Predictions of a model fitted to DFT for known or invented materials (not simulated directly).

We ran an ML model of a dielectric-dependent hybrid+SOC on the β-Al2O3/β-(Al0.25Ga0.75)2O3 heterojunction, pseudomorphic on β-In0.25Ga1.75O3(001) (remark: this method failed a lab check) and found that its ΔEv (β-Al2O3 relative to β-Al0.5Ga1.5O3) is -0.32 eV.